Surrogate-model predictions

niobium(110) [Im$\bar{3}$m] on strontium tungstate (001) [I4$_1$/a] by surrogate r²SCAN+rVV10 (remark: this method failed a lab check: work of separation) -> work of interfacial separation 1.62 J/m2
barium hexafluorogermanate (01$\bar{1}$2) [R$\bar{3}$m] on carbon(100) [Fd$\bar{3}$m] by surrogate r²SCAN+rVV10 -> work of interfacial separation 0.74 J/m2
gadolinium niobate (010) [C2/c] on hafnium oxide (100) [P4$_2$/nmc] by surrogate r²SCAN+rVV10 -> work of interfacial separation 1.61 J/m2
YGe$_3$(010) [Cmcm] on LaRh$_2$(100) [Fd$\bar{3}$m] by surrogate r²SCAN+rVV10 -> work of interfacial separation 3.78 J/m2
Fm-3m Ca(111) on P-3m1 CaMg2As2(10-11) by surrogate r²SCAN+rVV10 (remark: this method failed a lab check: work of separation) -> work of interfacial separation 0.8 J/m2
Sc$_5$Si$_3$(10$\bar{1}$0) [P6$_3$/mcm] on SrN$_6$(011) [Fddd] by surrogate r²SCAN+rVV10 (remark: this method failed a lab check: work of separation) -> work of interfacial separation 1.36 J/m2
tantalum disilicide (0001) [P6$_4$22] on bismuth trifluoride (101) [Pnma] by surrogate r²SCAN+rVV10 (remark: this method failed a lab check: work of separation) -> work of interfacial separation 1.26 J/m2
LaZn$_5$(10$\bar{1}$0) [P6/mmm] on holmium(0001) [P6$_3$/mmc] by surrogate r²SCAN+rVV10 -> work of interfacial separation 2.77 J/m2
nickel monosilicide (001) [Pnma] on Ir$_3$Si(101) [I4/mcm] by surrogate r²SCAN+rVV10 -> work of interfacial separation 4.35 J/m2
Sn(100) on Nb2C(0001) (anti-CdI2 structure) by surrogate r²SCAN+rVV10 (remark: this method has passed no lab check, and failed one on pairs that react) -> work of separation (WoS) 3.26 J/m2
LaMg(110) [Pm$\bar{3}$m] on silver aluminum sulfide (101) [I$\bar{4}$2d] by surrogate r²SCAN+rVV10 (remark: this method failed a lab check: work of separation) -> work of interfacial separation 1.97 J/m2
HoMg(100) [Pm$\bar{3}$m] on AlGaN$_2$(010) [Pmc2$_1$] [wurtzite (10-10)] by surrogate r²SCAN+rVV10 (remark: this method failed a lab check: work of separation) -> work of interfacial separation 2.95 J/m2
palladium(111) [Fm$\bar{3}$m] on dicobalt boride (101) [I4/mcm] by surrogate r²SCAN+rVV10 -> work of interfacial separation 4.4 J/m2
chrome carbide (001) [Pnma] on CoGa(110) [Pm$\bar{3}$m] by surrogate r²SCAN+rVV10 -> work of interfacial separation 3.98 J/m2
tantalum nitride (100) [Fm$\bar{3}$m] on cesium(110) [Im$\bar{3}$m] by surrogate r²SCAN+rVV10 -> work of interfacial separation 0.43 J/m2
P63/mmc NbSe2(0001) on R32 Ni3Se2(10-11) by surrogate r²SCAN+rVV10 -> work of interfacial separation 0.69 J/m2
iridium(001)/osmium diboride (210) (ruthenium diboride structure) by surrogate r²SCAN+rVV10 (remark: this method has passed no lab check, and failed one on pairs that react) -> work of separation (WoS) 4.37 J/m2
zirconium monotelluride (10$\bar{1}$1) [P$\bar{6}$m2] on palladium ditelluride (0001) [P$\bar{3}$m1] by surrogate r²SCAN+rVV10 -> work of interfacial separation 1.93 J/m2
molybdenum phosphide (10$\bar{1}$0) [P$\bar{6}$m2] on SnF$_3$(100) [Fm$\bar{3}$m] by surrogate r²SCAN+rVV10 (remark: this method failed a lab check: work of separation) -> work of interfacial separation 0.48 J/m2
niobium phosphide (101) [I4$_1$md] on CsAgO(101) [I4/m] by surrogate r²SCAN+rVV10 (remark: this method failed a lab check: work of separation) -> work of interfacial separation 1.38 J/m2
YCo$_5$(11$\bar{2}$1) [P6/mmm] on calcium bromide (010) [Pnnm] by surrogate r²SCAN+rVV10 (remark: this method failed a lab check: work of separation) -> work of interfacial separation 0.73 J/m2
ErMg(100) [Pm$\bar{3}$m] on lanthanum oxide (01$\bar{1}$1) [P$\bar{3}$m1] by surrogate r²SCAN+rVV10 (remark: this method failed a lab check: work of separation) -> work of interfacial separation 1.55 J/m2
V$_3$Ge(111) [Pm$\bar{3}$n] on lead iodide (0001) [P6$_3$mc] by surrogate r²SCAN+rVV10 (remark: this method failed a lab check: work of separation) -> work of interfacial separation 0.99 J/m2
V$_8$N(100) [P4$_2$/mnm] on silver(100) [Fm$\bar{3}$m] by surrogate r²SCAN+rVV10 -> work of interfacial separation 3.19 J/m2
cadmium(10$\bar{1}$0) [P6$_3$/mmc] on ruthenium(10$\bar{1}$1) [P6$_3$/mmc] by surrogate r²SCAN+rVV10 -> work of interfacial separation 3.03 J/m2
tantalum dioxide (110) [P4$_2$/mnm] on lanthanum fluoride selenide (0001) [P6$_3$/mmc] by surrogate r²SCAN+rVV10 (remark: this method failed a lab check: work of separation) -> work of interfacial separation 1.55 J/m2
PdCoO$_2$(0001) [R$\bar{3}$m] on Ca$_3$VN$_3$(010) [Cmcm] by surrogate r²SCAN+rVV10 (remark: this method failed a lab check: work of separation) -> work of interfacial separation 3.29 J/m2
lanthanum tristannide (100) [Pm$\bar{3}$m] on platinum(111) [Fm$\bar{3}$m] by surrogate r²SCAN+rVV10 -> work of interfacial separation 3.48 J/m2
platinum silicide (101) [Pnma] on Ti$_6$Ge$_5$(010) [Ibam] by surrogate r²SCAN+rVV10 -> work of interfacial separation 3.16 J/m2
TmAu(110) [Pm$\bar{3}$m] on scandium monoselenide (100) [Fm$\bar{3}$m] by surrogate r²SCAN+rVV10 -> work of interfacial separation 1.32 J/m2
niobium monoboride (010) [Cmcm] on Pm(0001) [P6$_3$/mmc] by surrogate r²SCAN+rVV10 -> work of interfacial separation 3.24 J/m2
Ta$_2$GaC(0001) [P6$_3$/mmc] on zinc gallate (111) [Fd$\bar{3}$m] by surrogate r²SCAN+rVV10 (remark: this method failed a lab check: work of separation) -> work of interfacial separation 3.69 J/m2